crystal  symmetry  case  method  remark  result
Rb4V9MoO18  C2/m  -  ML-r²SCAN  -  bulk modulus 119 GPa
Mg5Al6O14  Pmma  T = 300 K  ML-r2SCAN+U  -  isotopically pure lattice thermal conductivity 20.2 W/(m K)
MgTiBeSe4  R3c  -  ML-r2SCAN+rVV10  -  estimated band gap 0.17 eV
melt-quenched amorphous Ge25Hf21S14Sb40  -  -  ML-r2SCAN+rVV10  a learned potential made the glass  formation energy -0.30 eV/atom